About these data: all values are estimated by a machine-learned model of the named method and are neither calculated nor measured. Some random noise has been added.

In the case of an overlayer of Ir(001) on Ta3N5(011) (pseudobrookite structure) with F at an areal density of 13.4 nm^-2 at the buried interface (remark: not checked against measurements), the relaxed work of separation (cost per unit area of detaching the film, with the impurity on the more favourable face) from estimated r2SCAN is 1.8 J/m2.
The estimated r2SCAN+rVV10 data give the relaxed work of adhesion for the Au(111)/O-ended delafossite-type PtCoO2(0001) interface after the addition of 6.3e14 atoms/cm² of O (remark: this method has passed no lab check, and failed one on pairs that react) as 0.77 J/m².
For the Co(0001)/LaScO3(100) (orthorhombic perovskite structure) interface with 8.0 atoms of H per square nanometre (remark: this method failed a lab check: a work of adhesion's change between two substrates), we find the estimated r2SCAN+rVV10 relaxed adhesion energy (work per area to split the interface, minimized over which surface keeps the impurity) to be 0.9 J/m2.
For a system consisting of Si-ended Ti3SiC2(0001) (312 MAX structure) coated with AgMg(110), with 10.1 O atoms per square nanometre at the boundary (remark: not checked against measurements), the estimated r2SCAN relaxed interfacial work of separation is about 1.8 J/m².
Method: estimated r2SCAN; property: impurity-modified work of separation; structure: Cu(001)/ζ-Fe2N-type V2C(111) with a sheet density of 3.4e14 O atoms per cm² between film and substrate (remark: not checked against measurements); value: about 1.7 J/m2.
For the work of separation for Ta(110) bonded to Mn5Si3-type Ti5Si3(10-10) with 1.3e15 atoms/cm² of Cr in between (remark: not checked against measurements), the estimated r2SCAN value is 4.3 J/m2.
Estimated relaxed separation work for Mg(0001) on ζ-Fe2N-type Mo2C(111) with N at 0.75 monolayer coverage where the two meet (remark: not checked against measurements) (estimated r2SCAN): 2.8 J/m².
With exchange and correlation described by estimated r2SCAN, the relaxed separation work (lower of the values for leaving the impurity on the film or on the substrate) for the Ag(111)/Nb2O5(111) (B-type pentoxide structure) boundary decorated with C at a dose of 2.0e14 cm^-2 (remark: not checked against measurements) is 0.4 J/m².
For RuAl(110) on W-ended tungsten carbide-type WC(0001) with 5.5e14 H atoms per square centimetre between them (remark: not checked against measurements), the estimated r2SCAN work of separation is 3.79 J/m².
Evaluating the relaxed work of separation (impurity left on the energetically preferred surface) for Ta(110) on MoSi-ended Mo3Si(001) (A15 structure) with Cl at a dose of 9.5e14 cm^-2 between them (remark: not checked against measurements) with estimated r2SCAN gives about 0.1 J/m2.
What does estimated r2SCAN give for the relaxed work of separation (impurity left on the energetically preferred surface) of Ta(110)/N-ended Ta2N(-12-11) (ε-Fe2N structure) with N at an areal density of 2.9 nm^-2 between film and substrate (remark: not checked against measurements)? about 3.9 J/m2.
With exchange and correlation described by estimated r2SCAN, the relaxed film-substrate work of separation for the Be(0001)/NiSi2(110) (fluorite structure) boundary decorated with O at a dose of 1.2e15 cm^-2 (remark: not checked against measurements) is 0.4 J/m2.
For the relaxed work of separation (cost per unit area of detaching the film, with the impurity on the more favourable face) for Au(111) on RuO2(110) (rutile structure) with 10.2 O atoms per square nanometre between them (remark: this method has passed no lab check, and failed one on pairs that react), the estimated r2SCAN+rVV10 value is 1.01 J/m2.
For the Au(001)/IrSi(011) (MnP structure) boundary decorated with B at a coverage of 1.14 ML (remark: not checked against measurements), estimated r2SCAN gives the separation energy per unit area (after relaxation, impurity kept on the side that minimizes the energy) as 1.4 J/m².
